Estimates, from a fitted model

# ML-estimated Debye temperature Θ_D [kelvin]; ML-estimated temperature of fusion [K]; ML-estimated volume modulus [GPa]; ML-estimated volume per atom [Å³ per atom]
ordered SrSe0.5Te0.5 230, 2081, 41.2, 33.4
PrB2Pd2C 376, 1897, 174, 13.04
Al2C3 801, 1874, 172, 10.54
HfFe2Sn 375, 1857, 151, 15.06
GeOs2Ti 404, 2323, 272, 13.91
O6V11SSi [P-1, triclinic] 552, 1976, 202, 11.11
InCl3 [C2/m, monoclinic] 165, 680, 13.5, 26.6
K2Si2Sb2O 206, 957, 26.3, 27.6
Ba0.6Sr0.4Pb3 128, 983, 34.8, 32.3
NaIr2As2 198, 1382, 66, 18.56
SrPrNiS4 295, 1519, 62, 21.8
TlNi2F2 [I4/mmm, tetragonal] 204, 986, 58, 14.85
TiAs2 442, 1522, 125, 16.80
AuPdIn 188, 1096, 124, 17.39
SrNiC3 432, 1531, 97, 13.37
Fe9Ni6Mo6N4 412, 1456, 233, 11.52
YNi6Sn6 328, 1376, 117, 17.26
PrNi2PGe 378, 1624, 125, 15.82
LaRhSi 210, 1704, 102, 21.4
Co2Ni7 459, 1675, 190, 10.91
B4Cu7Te6 251, 1090, 68, 18.42
ordered Si0.5Sn0.5O2 571, 1794, 133, 11.61
Mn2Al2Sb2OF2 276, 1242, 65, 17.19
La2BiPd 162, 1442, 59, 29.4